Calculated results with some random noise added

## rutile SnO2 (No. 136), diffusion of the Hf_Sn-V_Sn complex, 4- charge state
approximate r2SCAN meta-GGA results
remark: r2SCAN's barrier changed by -0.36 eV from the smaller supercell to the larger, so it may not be converged in the cell's size
barrier to migration in the [0 0 1] direction: 3.29 eV